Estimates for ideal, clean interfaces

## tetragonal NbGa$_3$(101)/tetragonal V$_5$Si$_3$(100) junction
ML-predicted r²SCAN+rVV10 results
work of separation: 3.9 J/m²

## tetragonal In(001)/tetragonal Ti$_5$Si$_4$(001) junction
ML-predicted r²SCAN+rVV10 results
work of separation: 2.2 J/m²

## P42/mnm MoO2(100) on C2/m Ta2Te3(20-1)
ML-predicted r²SCAN+rVV10 results
work of separation: 0.3 J/m²

## tetragonal Nb$_3$Si(100)/tetragonal TiAl(101) junction
ML-predicted r²SCAN+rVV10 results
work of separation: 3.6 J/m²

## orthorhombic YF$_3$(101)/rhombohedral NaTmS$_2$(0001) junction
ML-predicted r²SCAN+rVV10 results
work of separation: 0.6 J/m²

## orthorhombic AlGaN$_2$(010) [wurtzite (10-10)]/cubic BN(100) junction
ML-predicted r²SCAN+rVV10 results
work of separation: 2.5 J/m²

## cubic CdTe(110)/orthorhombic GeSe(001) junction
ML-predicted r²SCAN+rVV10 results
work of separation: 0.2 J/m²

## hexagonal Zr$_5$Al$_3$C(10$\bar{1}$0)/tetragonal K$_2$HgO$_2$(001) junction
ML-predicted r²SCAN+rVV10 results
remark: this method failed a lab check: work of separation
work of separation: 0.5 J/m²

## Pnma Ir2Si(001) on I-42d CuInTe2(110)
ML-predicted r²SCAN+rVV10 results
remark: this method failed a lab check: work of separation
work of separation: 1.8 J/m²

## Zr(0001) on AlPO$_4$(10$\bar{1}$2)
ML-predicted r²SCAN+rVV10 results
remark: this method failed a lab check: a work of adhesion's change between two substrates
work of separation: 1.9 J/m²

## Ni(001) on α-cristobalite-type SiO$_2$(001)
ML-predicted r²SCAN+rVV10 results
remark: this method failed a lab check: a work of adhesion's change between two substrates
work of separation: 2.1 J/m²

## cubic Ag(100)/tetragonal CoSn$_2$(100) junction
ML-predicted r²SCAN+rVV10 results
work of separation: 1.6 J/m²

## Im-3m Nb(110) on P-6m2 MoP(10-10)
ML-predicted r²SCAN+rVV10 results
work of separation: 4.6 J/m²

## Pm-3m LaSn3(100) on Fm-3m Ni(111)
ML-predicted r²SCAN+rVV10 results
work of separation: 2.9 J/m²

## cubic ScAl$_3$(100)/cubic GaAs(100) junction
ML-predicted r²SCAN+rVV10 results
remark: this method failed a lab check: work of separation
work of separation: 1.7 J/m²

## Pm-3m SmRh(110) on I-42m Zr3GeO8(001)
ML-predicted r²SCAN+rVV10 results
remark: this method failed a lab check: work of separation
work of separation: 2.3 J/m²

## Ce(001) on VC(001)
ML-predicted r²SCAN+rVV10 results
remark: this method has passed no lab check, and failed one on pairs that react
work of separation: 2.8 J/m²

## cubic SrHg(100)/cubic LaPt$_2$(100) junction
ML-predicted r²SCAN+rVV10 results
work of separation: 2 J/m²

## tetragonal HfSiS(001)/cubic VH$_2$(110) junction
ML-predicted r²SCAN+rVV10 results
work of separation: 1.1 J/m²

## monoclinic SrBi$_2$O$_4$(100)/orthorhombic PdSe$_2$(001) junction
ML-predicted r²SCAN+rVV10 results
work of separation: 0.3 J/m²

## cubic LaS(100)/tetragonal AgAlS$_2$(101) junction
ML-predicted r²SCAN+rVV10 results
remark: this method failed a lab check: work of separation
work of separation: 1.1 J/m²

## Ibam Na3AgO2(001) on F-43m ZnS(100)
ML-predicted r²SCAN+rVV10 results
work of separation: 1.1 J/m²

## tetragonal NbIr(101)/cubic PbF$_2$(111) junction
ML-predicted r²SCAN+rVV10 results
remark: this method failed a lab check: work of separation
work of separation: 1.4 J/m²

## orthorhombic KAs(010)/tetragonal CuInS$_2$(101) junction
ML-predicted r²SCAN+rVV10 results
work of separation: 0.5 J/m²

## CuPd(110) on ReO3(110) (rhenium trioxide structure)
ML-predicted r²SCAN+rVV10 results
remark: this method has passed no lab check, and failed one on pairs that react
work of separation: 0.9 J/m²

## hexagonal MoS$_2$(0001)/rhombohedral Sb$_2$Te$_3$(0001) junction
ML-predicted r²SCAN+rVV10 results
work of separation: 0.3 J/m²

## orthorhombic NiSi(001)/hexagonal WN(0001) junction
ML-predicted r²SCAN+rVV10 results
work of separation: 5 J/m²

## I41/amd Sn(110) on Fm-3m Ca(100)
ML-predicted r²SCAN+rVV10 results
work of separation: 1.8 J/m²

## cubic Ni$_3$Si(110)/cubic NaCl(110) junction
ML-predicted r²SCAN+rVV10 results
remark: this method failed a lab check: work of separation
work of separation: 0.8 J/m²

## tetragonal TiAl$_3$(101)/tetragonal Ta$_5$Si$_3$(110) junction
ML-predicted r²SCAN+rVV10 results
work of separation: 4.6 J/m²

## I4/mmm NbGa3(001) on P4/mmm FePt(001)
ML-predicted r²SCAN+rVV10 results
work of separation: 5.2 J/m²

## rhombohedral Bi(0001)/tetragonal Zr$_2$Ni(110) junction
ML-predicted r²SCAN+rVV10 results
work of separation: 2.2 J/m²